hexagonal Sc5Si3(0001)/TiO2(101) [I41/amd] stack, coincidence cell 2 by ML-r2SCAN+rVV10 (remark: this method failed a lab check) -> work per unit area to separate the interface into two free surfaces 2.46 J/m^2
F-43m BAs(110) on I-4 ZnGa2S4(100) by ML-r2SCAN+rVV10 (remark: this method failed a lab check) -> work per unit area to separate the interface into two free surfaces 0.72 J/m^2
CsCl-type NdZn(110)/zircon-type ZrSiO4(110) stack by ML-r2SCAN+rVV10 (remark: this method failed a lab check) -> work per unit area to separate the interface into two free surfaces 1.45 J/m^2
orthorhombic BaPbO3(001)/chalcopyrite ZnSnSb2(110) stack by ML-r2SCAN+rVV10 (remark: this method failed a lab check) -> work per unit area to separate the interface into two free surfaces 1.94 J/m^2
orthorhombic PdS2(001)/orthorhombic FeP2(010) stack, coincidence cell 2 by ML-r2SCAN+rVV10 (remark: this method failed a lab check) -> work per unit area to separate the interface into two free surfaces 0.56 J/m^2
tetragonal Ba4Sb2O(001)/tetragonal TlInTe2(100) stack, coincidence cell 2 by ML-r2SCAN+rVV10 (remark: this method failed a lab check) -> work per unit area to separate the interface into two free surfaces 0.43 J/m^2
rock-salt MgO(100)/orthorhombic Nb2B3(111) stack, coincidence cell 2 by ML-r2SCAN+rVV10 (remark: this method failed a lab check) -> work per unit area to separate the interface into two free surfaces 1.15 J/m^2
orthorhombic Ti3B4(001)/fcc Cu(100) stack by ML-r2SCAN+rVV10 (remark: this method failed a lab check) -> work per unit area to separate the interface into two free surfaces 3.14 J/m^2
rock-salt KH(100)/cubic Ge(100) stack, coincidence cell 2 by ML-r2SCAN+rVV10 (remark: this method failed a lab check) -> work per unit area to separate the interface into two free surfaces 0.77 J/m^2
body-centered tetragonal In(001)/γ′-Cu3Al(100) stack, coincidence cell 3 by ML-r2SCAN+rVV10 (remark: this method failed a lab check) -> work per unit area to separate the interface into two free surfaces 1.74 J/m^2
R-3m Bi2GeTe4(0001) on Fddd Sc2S3(001), fit 2 by ML-r2SCAN+rVV10 (remark: this method failed a lab check) -> work per unit area to separate the interface into two free surfaces 0.33 J/m^2
orthorhombic Sr3GeO(010)/rhombohedral ZnPtF6(01-12) stack by ML-r2SCAN+rVV10 (remark: this method failed a lab check) -> work per unit area to separate the interface into two free surfaces 2.93 J/m^2
cubic Ge(111)/HfO2(001) [Pbca] stack, coincidence cell 2 by ML-r2SCAN+rVV10 (remark: this method failed a lab check) -> work per unit area to separate the interface into two free surfaces 1.08 J/m^2
tetragonal NiF2(100)/cubic CdTe(110) stack by ML-r2SCAN+rVV10 (remark: this method failed a lab check) -> work per unit area to separate the interface into two free surfaces 0.52 J/m^2
orthorhombic V3B4(110)/hexagonal WC(10-10) stack by ML-r2SCAN+rVV10 (remark: this method failed a lab check) -> work per unit area to separate the interface into two free surfaces 5.01 J/m^2
Im-3m Cs(100) on R-3 MgTiO3(10-14), fit 3 by ML-r2SCAN+rVV10 (remark: this method failed a lab check) -> work per unit area to separate the interface into two free surfaces 0.54 J/m^2
Fm-3m K2Se(110) on R-3m Bi2Te2Se(0001) by ML-r2SCAN+rVV10 (remark: this method failed a lab check) -> work per unit area to separate the interface into two free surfaces 0.29 J/m^2
I-42d ZnSnP2(100) on Fm-3m MnO(100) by ML-r2SCAN+rVV10 (remark: this method failed a lab check) -> work per unit area to separate the interface into two free surfaces 0.59 J/m^2
P4/mbm RbAlF4(001) on P63mc GaN(10-10) by ML-r2SCAN+rVV10 (remark: this method failed a lab check) -> work per unit area to separate the interface into two free surfaces 0.23 J/m^2
bct Pa(101)/monoclinic Ni3Sn4(001) stack by ML-r2SCAN+rVV10 (remark: this method failed a lab check) -> work per unit area to separate the interface into two free surfaces 2.95 J/m^2
TiSi2(010) [Cmcm]/β-Mo2N(001) stack by ML-r2SCAN+rVV10 (remark: this method failed a lab check) -> work per unit area to separate the interface into two free surfaces 3.49 J/m^2
Fm-3m NdS(100) on Fm-3m TiN(100) by ML-r2SCAN+rVV10 (remark: this method failed a lab check) -> work per unit area to separate the interface into two free surfaces 0.93 J/m^2
rock-salt InTe(100)/cubic PbTiO3(100) stack by ML-r2SCAN+rVV10 (remark: this method failed a lab check) -> work per unit area to separate the interface into two free surfaces 0.50 J/m^2
defect chalcopyrite ZnAl2Se4(100)/cubic SiC2N4(100) stack by ML-r2SCAN+rVV10 (remark: this method failed a lab check) -> work per unit area to separate the interface into two free surfaces 0.85 J/m^2
tetragonal NbP(101)/tetragonal AgAlSe2(101) stack, coincidence cell 4 by ML-r2SCAN+rVV10 (remark: this method failed a lab check) -> work per unit area to separate the interface into two free surfaces 1.44 J/m^2
cubic Si(100)/tetragonal CoPt(001) stack by ML-r2SCAN+rVV10 (remark: this method failed a lab check) -> work per unit area to separate the interface into two free surfaces 4.22 J/m^2
cubic KZnF3(100)/cubic MgTe2(110) stack by ML-r2SCAN+rVV10 (remark: this method failed a lab check) -> work per unit area to separate the interface into two free surfaces 0.88 J/m^2
hexagonal Ti3Se4(10-10)/antiperovskite Sr3BiN(110) stack by ML-r2SCAN+rVV10 (remark: this method failed a lab check) -> work per unit area to separate the interface into two free surfaces 1.34 J/m^2
chalcopyrite CuBS2(110)/cubic KBr(100) stack, coincidence cell 2 by ML-r2SCAN+rVV10 (remark: this method failed a lab check) -> work per unit area to separate the interface into two free surfaces 0.19 J/m^2
Fm-3m KCl(100) on Im-3 CoSb3(110) by ML-r2SCAN+rVV10 (remark: this method failed a lab check) -> work per unit area to separate the interface into two free surfaces 0.29 J/m^2
orthorhombic Co2Si(001)/zircon-type HfSiO4(100) stack by ML-r2SCAN+rVV10 (remark: this method failed a lab check) -> work per unit area to separate the interface into two free surfaces 1.14 J/m^2
orthorhombic SrZrO3(101)/trigonal SnS2(0001) stack by ML-r2SCAN+rVV10 (remark: this method failed a lab check) -> work per unit area to separate the interface into two free surfaces 0.43 J/m^2